Output of a DFT surrogate for materials that may not exist (not simulated directly).

| Crystal | Functional | Remark | Young modulus [GPa] |
|---|---|---|---|
| amorphous Co69B15Ta10Zr6 | ML-r²SCAN | a learned potential made the glass; the modulus is about 15% above a fully relaxed glass's | 171 |
| Al-Hf-Si-O-N glass (cation ratio Al:Hf:Si = 50:33:17, N/(N+O) = 0.41) | ML-r2SCAN+rVV10 | a learned potential made the glass | 167 |
| ZrYOx glass (Zr:Y = 80:20) | ML-r2SCAN+rVV10 | a learned potential made the glass | 136 |
| Si-Y-O-N glass (cation ratio Si:Y = 91:9, N/(N+O) = 0.11) | ML-r2SCAN+rVV10 | a learned potential made the glass | 84 |
| Hf-Al-O-N glass (cation ratio Hf:Al = 58:42, N/(N+O) = 0.08) | ML-r2SCAN+rVV10 | a learned potential made the glass | 159 |
| amorphous Ge91Ni9 | ML-r²SCAN | a learned potential made the glass; the modulus is about 15% above a fully relaxed glass's | 79 |
| amorphous Fe59Co18B15Si8 | ML-r²SCAN | a learned potential made the glass; the modulus is about 15% above a fully relaxed glass's | 170 |
| B-Si-O-N glass (cation ratio B:Si = 52:48, N/(N+O) = 0.25) | ML-r2SCAN+rVV10 | a learned potential made the glass | 66 |
| amorphous In30Te57Se13 | ML-r2SCAN+rVV10 | a learned potential made the glass | 24.6 |
| Ca₀.₅₈Ga₀.₄₂Ox glass | ML-r2SCAN+rVV10 | a learned potential made the glass | 79 |
| amorphous La45Hf42Y13 oxide | ML-r2SCAN+rVV10 | a learned potential made the glass | 104 |
| Hf₀.₆₆Ba₀.₂₈Sc₀.₀₆Ox glass | ML-r2SCAN+rVV10 | a learned potential made the glass | 93 |
| Ti–Ge–Se glass (15 at.% Ti, 59 at.% Ge and 26 at.% Se) | ML-r2SCAN+rVV10 | a learned potential made the glass | 64 |
| amorphous Si88Ni12 oxynitride with 59% N | ML-r2SCAN+rVV10 | a learned potential made the glass | 176 |
| Al-Si-O-N glass (cation ratio Al:Si = 57:43, N/(N+O) = 0.47) | ML-r2SCAN+rVV10 | a learned potential made the glass | 183 |
| amorphous Fe57B27P16 | ML-r²SCAN | a learned potential made the glass; the modulus is about 15% above a fully relaxed glass's | 187 |